BaS (100) [Fm-3m]/ZnTe (110) [F-43m] interface, fit 2 | ML-r2SCAN+rVV10 with HSE06 band edges | valence offset (film less substrate): -1.02 eV
Cr5Te (Cmcm) | ML-HSE06 hybrid DFT | estimated band gap: 0.00 eV
CuAg7I8 (F-43m) | ML-r2SCAN+rVV10 | mean electron effective mass: 0.214 electron masses
melt-quenched amorphous TaCuP (atomic ratio Ta:Cu:P = 49:35:16) | ML-r2SCAN meta-GGA (remark: a learned potential made the glass) | density: 12.86 g/cm³
Si0.125Ge0.78125Sn0.09375–InGaAs (In fraction 0.1875) heterointerface, pseudomorphic on Ge(110) | ML-HSE06 with spin–orbit coupling (remark: this method failed a lab check) | electron barrier from the first layer into the second: -0.06 eV
BaP8 (P-1), N_P | ML-HSE06 hybrid DFT (remark: further charges may be stable) | transition level above valence band (0/-1): 1.40 eV
ordered Mg0.2Zn0.8Te0.8S0.2 (Imm2), Te_S, growth conditions most conducive to defect formation | ML-r2SCAN with HSE06 band edges (remark: further charges may be stable) | formation energy with Fermi level in mid gap: -0.10 eV
PtRhLaSi2 (I-4m2) | ML-r2SCAN meta-GGA | formation energy: -1.10 eV per atom